{"compound": "NiIrGe2", "space_group": "#26", "method": "ML-r2SCAN meta-GGA", "predicted Eg [eV]": 0.00}
{"compound": "monolayer GeS on Ag(100)", "method": "ML-r2SCAN+rVV10", "rigid work of separation [J m⁻²]": 0.82}
{"compound": "Sc6WO12", "space_group": "#148", "system": "scandium on the tungsten site", "method": "ML-DD-RSH-CAM", "remark": "further charges may be stable", "(+/0) donor level above the valence band [eV]": 1.95}
{"compound": "cubic Ta3Al2C(100)/tetragonal Ca4As2O(001) interface", "method": "ML-r2SCAN+rVV10 with HSE06 band edges", "remark": "this method failed a lab check", "φBn [eV]": 0.48}
{"compound": "BiCuRuSe3", "space_group": "P212121", "system": "Cu vacancy, in the growth that favours it most", "method": "ML-r2SCAN with HSE06 band edges", "remark": "further charges may be stable", "formation energy with the Fermi level at midgap [eV]": 0.26}
{"compound": "amorphous B54La25Al21 oxide", "method": "ML-r2SCAN+rVV10", "remark": "a learned potential made the glass", "elastic modulus [GPa]": 70}
{"compound": "RbCu2VS4", "space_group": "#40", "system": "sulfur-site nitrogen", "method": "ML-DD-RSH-CAM", "remark": "further charges may be stable", "(+/0) donor level above the valence band [eV]": 0.67}
{"compound": "Cu(111) on NbC(110) (rock salt structure)", "method": "ML-r2SCAN+rVV10", "remark": "this method failed a lab check", "reversible work per unit area to separate the interface into two free surfaces [J m⁻²]": 3.46}
{"compound": "Mg2Al3VS8", "space_group": "#4", "system": "magnesium-site vacancy, under the most favorable growth conditions for the defect", "method": "ML-r2SCAN with HSE06 band edges", "remark": "further charges may be stable", "formation energy with the Fermi level at midgap [eV]": 1.33}
{"compound": "Ag2Ta2Se5", "space_group": "P-1", "system": "(101) surface", "method": "ML-r2SCAN+rVV10", "surface energy [J m⁻²]": 0.37}
{"compound": "RaNaLiZnIn4Se9", "space_group": "#4", "method": "ML-r2SCAN meta-GGA", "hole mass [m₀]": 1.22}
{"compound": "CoIn4", "space_group": "P4/mmm", "method": "ML-r2SCAN meta-GGA", "ħω_p [eV]": 4.77}
{"compound": "Ca2La2ZnGa", "space_group": "#227", "method": "ML-r2SCAN meta-GGA", "ħω_p [eV]": 2.36}
{"compound": "cubic InSb(110) deposited on rhombohedral CuCrO2(1-102)", "method": "ML-r2SCAN+rVV10 with HSE06 band edges", "valence band offset Ev(InSb) − Ev(CuCrO2) [eV]": 1.28}
{"compound": "In0.5Al0.5Sb/In0.9375Al0.0625As0.4375P0.5625 on GaSb(001)", "method": "ML-HSE06 with spin–orbit coupling", "remark": "this method failed a lab check", "conduction band offset Ec(In0.9375Al0.0625As0.4375P0.5625) − Ec(In0.5Al0.5Sb) [eV]": -0.97}
{"compound": "Sn2GeS3", "space_group": "#62", "method": "ML-r2SCAN+rVV10", "average electron effective mass [m₀]": 0.34}
{"compound": "Fe4Co8Si3", "space_group": "#36", "method": "ML-DFT (PBEsol)", "resistivity ρ at 300 K [μΩ cm]": 21.4}
{"compound": "amorphous Fe71B24Zr5", "method": "ML-r2SCAN meta-GGA", "remark": "a learned potential made the glass", "density (d) [g/cm^3]": 7.22}
{"compound": "YSbO4(100)", "space_group": "#14", "method": "ML-r2SCAN+rVV10", "surface energy [J m⁻²]": 1.31}
{"compound": "EuCo2P2", "space_group": "#139", "system": "neutral cobalt-site vacancy, at the Co-rich extreme", "method": "ML-r2SCAN meta-GGA", "defect formation enthalpy ΔHf [eV]": 1.15}
{"compound": "Li2BeGeS4", "space_group": "#7", "system": "sulfur-site vacancy", "method": "ML-r2SCAN with HSE06 band edges", "remark": "further charges may be stable", "(0/-) acceptor level above the valence band [eV]": 3.28}
{"compound": "GaCrTeO6", "space_group": "P42nm", "system": "(100) surface", "method": "ML-r2SCAN meta-GGA", "surface energy [J m⁻²]": 1.46}
{"compound": "Ba2InAlO5", "space_group": "P63/mmc", "system": "(10-10) surface", "method": "ML-r2SCAN meta-GGA", "surface energy [J m⁻²]": 0.96}
{"compound": "LaPd9In2", "space_group": "#14", "method": "ML-r2SCAN meta-GGA", "E_f [eV per atom]": -0.58}
{"compound": "KFe(HVO3)2", "space_group": "#186", "method": "ML-r2SCAN+U and HSE06", "εs": 12.3}
{"compound": "BiGaTe3", "space_group": "#70", "method": "ML-r2SCAN+rVV10", "remark": "without LO-TO splitting", "highest optical phonon frequency at Γ [cm^-1]": 219}
{"compound": "Ta12Mn3Ni9N4", "space_group": "P-43m", "method": "ML-r2SCAN meta-GGA", "predicted Eg [eV]": 0.00}
{"compound": "C2H8N10O4(001)", "space_group": "#14", "method": "ML-r2SCAN meta-GGA", "IP [eV]": 6.87}
{"compound": "film of crystalline Mo3Ru on a-Al2O3, with 4.5 O/nm² at the interface", "method": "ML-r2SCAN meta-GGA", "remark": "a learned potential made the glass; this method failed a lab check", "effective gate work function φm,eff [eV]": 4.69}
{"compound": "Ca3Cu4", "space_group": "#71", "system": "neutral copper-site vacancy, at the Cu-rich extreme", "method": "ML-r2SCAN meta-GGA", "defect formation enthalpy ΔHf [eV]": 0.43}
{"compound": "RbY3Hf2O9(100)", "space_group": "#11", "system": "from the bulk band edges", "method": "ML-r2SCAN meta-GGA", "IP [eV]": 4.29}
{"compound": "BiAlS3", "space_group": "#11", "system": "aluminum-site magnesium", "method": "ML-r2SCAN+rVV10 with HSE06 band edges", "remark": "further charges may be stable", "(0/-) acceptor level above the valence band [eV]": 0.20}